Task: estimate the ML-r2SCAN result for Sm3WO7 in C2221.
Answer: m_h* 4 mₑ

Q: What does ML-r²SCAN with HSE06 band edges give for W_Ta in TaGaSr2O6 in #87 (remark: further charges may be stable)?
A: The trap level E_t − E_v (-1/0) is 4.4 eV.

Task: estimate the ML-r²SCAN+rVV10 with HSE06 band edges result for R3m BaTiO3(11-20) on F-43m BAs(110).
Answer: ΔE_v (BaTiO3 relative to BAs) -3.4 eV

Task: estimate the ML model of a dielectric-dependent hybrid + SOC result for the β-(AlxIn1−x)2O3 (x = 0.75)/β-(AlxGa1−x)2O3 (x = 0.375) interface grown on β-Ga2O3(010) (remark: this method failed a lab check).
Answer: ΔE_c (β-Al0.75Ga1.25O3 relative to β-Al1.5In0.5O3) 0.0 eV

Task: estimate the ML-HSE06 result for Si on B's site in CsTaB2O6 in Pmn21 (remark: further charges may be stable).
Answer: trap level E_t − E_v (-1/0) 3.5 eV

Task: estimate the ML-G0W0 with spin-orbit coupling result for Mg2GeSiAs4 in I-4.
Answer: estimated energy gap 2.0 eV

Q: What does ML-HSE06 give for Rh_Ga in GaSb in #186 (remark: further charges may be stable)?
A: The trap level E_t − E_v (-1/0) is 0.3 eV.

Q: What does ML-r2SCAN give for amorphous Pd74B26 (remark: a learned potential made the glass)?
A: The formation energy E_f is -0.2 eV per atom.

Task: estimate the ML model of a dielectric-dependent hybrid + SOC result for the AgTaO3/LaAlxGa1−xO3 (x = 0.5) interface grown on Sr0.5Ca0.5HfO3(001) (remark: this method failed a lab check).
Answer: ΔE_c (LaAl0.5Ga0.5O3 relative to AgTaO3) 1.6 eV

Task: estimate the ML-r²SCAN+rVV10 with HSE06 band edges result for a cubic Au(111)/Sr5Nb4O15(0001) [P-3m1] Schottky contact (remark: this method failed a lab check).
Answer: E_c − E_F at the interface 1.6 eV

Q: What does ML-r²SCAN+rVV10 give for Bi4TeSe5 in #12 (remark: without LO-TO splitting)?
A: The highest Γ-point phonon frequency is 171 1/cm.

Q: What does ML-PBEsol give for the (100) face of AlY4At5 in #12?
A: The surface formation energy is 0.2 J/m².